Properties predicted by machine learning

amorphous As37Se47Te16 / ML-r2SCAN+rVV10 (remark: a learned potential made the glass) / ρ 4.69 g/cm3
amorphous Si54La29Hf17 oxide / ML-r2SCAN+rVV10 (remark: a learned potential made the glass) / ρ 4.77 g/cm3
amorphous Ta48Ba34Si18 oxide / ML-r2SCAN+rVV10 (remark: a learned potential made the glass) / ρ 6.17 g/cm3
glassy 50SnO2·26.7SiO2·11.1Al2O3·12.2HfO2 / ML-r2SCAN+rVV10 (remark: a learned potential made the glass) / ρ 5.29 g/cm3
amorphous Ta65Sr20Hf9Lu6 oxide / ML-r2SCAN+rVV10 (remark: a learned potential made the glass) / ρ 7.42 g/cm3
glassy Sb26Se51S23 / ML-r2SCAN+rVV10 (remark: a learned potential made the glass) / ρ 4.51 g/cm3
amorphous Ta93C7 oxide / ML-r2SCAN+rVV10 (remark: a learned potential made the glass) / ρ 7.20 g/cm3
glassy Ge22Sb21Te14S43 / ML-r2SCAN+rVV10 (remark: a learned potential made the glass) / ρ 4.24 g/cm3
amorphous Ge30P47Te23 / ML-r2SCAN+rVV10 (remark: a learned potential made the glass) / ρ 4.29 g/cm3
glassy (Al2O3)0.69(Ga2O3)0.31 / ML-r2SCAN+rVV10 (remark: a learned potential made the glass) / ρ 3.84 g/cm3
glassy Ga44Ge38Te18 / ML-r2SCAN+rVV10 (remark: a learned potential made the glass) / ρ 5.41 g/cm3
glassy 69.3SrO·19.6Y2O3·11.1La2O3 / ML-r2SCAN+rVV10 (remark: a learned potential made the glass) / ρ 4.87 g/cm3
glassy Sn43K13Sb14Se30 / ML-r2SCAN+rVV10 (remark: a learned potential made the glass) / ρ 5.32 g/cm3
glassy Ag5Sb50Se45 / ML-r2SCAN+rVV10 (remark: a learned potential made the glass) / ρ 5.64 g/cm3
glassy 57SiO2·21.2Bi2O3·21.8TiO2 / ML-r2SCAN+rVV10 (remark: a learned potential made the glass) / ρ 5.03 g/cm3
glassy 32.6La2O3·18.9Al2O3·30.3SiO2·18.2HfO2 / ML-r2SCAN+rVV10 (remark: a learned potential made the glass) / ρ 5.33 g/cm3
amorphous In74Sn13Ga13 oxide / ML-r2SCAN+rVV10 (remark: a learned potential made the glass) / ρ 6.69 g/cm3
amorphous Se54Zr46 oxide / ML-r2SCAN+rVV10 (remark: a learned potential made the glass) / ρ 4.58 g/cm3
amorphous Si27Ga15As58 / ML-r2SCAN+rVV10 (remark: a learned potential made the glass) / ρ 4.38 g/cm3
amorphous Nb50Si39Ni11 oxide / ML-r2SCAN+rVV10 (remark: a learned potential made the glass) / ρ 3.46 g/cm3
glassy GeO1.217N0.522 / ML-r2SCAN+rVV10 (remark: a learned potential made the glass) / ρ 4.27 g/cm3
amorphous Hf74Si11Zr8Ge7 oxide / ML-r2SCAN+rVV10 (remark: a learned potential made the glass) / ρ 8.03 g/cm3
amorphous Si43Al23La21P13 oxide / ML-r2SCAN+rVV10 (remark: a learned potential made the glass) / ρ 3.42 g/cm3
glassy Zr0.89Mg0.07Al0.04O1.015N0.596 / ML-r2SCAN+rVV10 (remark: a learned potential made the glass) / ρ 5.38 g/cm3